Estimates for ideal, clean interfaces

According to ML-predicted r²SCAN+rVV10, P-6m2 LiPd(0001) on Fm-3m NaCl(110) (remark: this method failed a lab check: work of separation) has an interface separation energy of 0.56 J/m2.
According to ML-predicted r²SCAN+rVV10, P63/mcm Zr5Al3C(10-10) on R3m BaTiO3(11-20) (remark: this method failed a lab check: work of separation) has an interface separation energy of 1.89 J/m2.